Calculated results with some random noise added

{"formula": "α-Al2O3", "case": "Cl on O's site next to Hf on Al's site", "xc": "approximate HSE06", "remark": "the host may rearrange around Cl_O–Hf_Al(-3); some electrons of Cl_O–Hf_Al(-3) may be the host's own; a lower state of Cl_O–Hf_Al(-3) may be missing; the host may rearrange around Cl_O(-1); some electrons of Hf_Al(-2) may be the host's own", "complex binding energy with E_F at the conduction band's bottom [eV]": 1.76}